# Learned estimates of DFT results (not simulated directly)

## NaHoS2 (10-14) (R-3m)/CdZnTe2 (100) (P-4m2) [zincblende (110)]
ML-r2SCAN+rVV10 results
remark: this method failed a lab check
work of separation: 0.35 J/m²